Estimates for ideal, clean interfaces

When Fm3̄m Mg₂Si (111) with a R3̄m Tl₂O (0001) overlayer is calculated with ML-estimated r2SCAN+rVV10, the work of separation is 0.5 J/m².